LiGe$_{2}$Br$_{5}$ in C2/m / ML-r²SCAN+rVV10 / predicted minimum direct band gap 2.4 eV
KRb₂Ho(PO₄)₂ in #164 / ML-HSE06 hybrid DFT (remark: 4f levels left out) / predicted minimum direct band gap 6.9 eV
Zr$_{4}$Mo$_{6}$O$_{25}$ in Cmc2$_{1}$ / ML-r²SCAN+U / predicted minimum direct band gap 1.2 eV
In$_{2}$Cd$_{2}$(OH)$_{6}$Cl$_{3}$F in P2$_{1}$/m / ML-HSE06+D3 / predicted minimum direct band gap 4.2 eV
ordered Ba$_{0.5}$Sr$_{0.5}$O$_{2}$ in P2/c / ML-r2SCAN meta-GGA / predicted minimum direct band gap 3.3 eV
YNdSe$_{3}$ in Pnma / ML-HSE06 hybrid DFT (remark: 4f levels left out) / predicted minimum direct band gap 1.0 eV
Li$_{5}$Zn$_{2}$N$_{3}$ in R3m / ML-r2SCAN meta-GGA / predicted minimum direct band gap 1.0 eV
Fr$_{2}$BaPdBrF$_{5}$ in R3m / ML-HSE06 hybrid DFT / predicted minimum direct band gap 3.9 eV
Nd2Co(MnO3)2 in C2/m / ML-HSE06 hybrid DFT (remark: 4f levels left out) / predicted minimum direct band gap 2.4 eV
MgTaVCoIr2As3 in Cc / ML-r2SCAN meta-GGA / predicted minimum direct band gap 0.9 eV
scandium orthoniobate in I4$_{1}$md / ML-r²SCAN+U / predicted minimum direct band gap 3.2 eV
ordered BeGa$_{1.25}$Al$_{0.75}$O$_{4}$ in P$\bar{1}$ / ML-r2SCAN meta-GGA / predicted minimum direct band gap 4.9 eV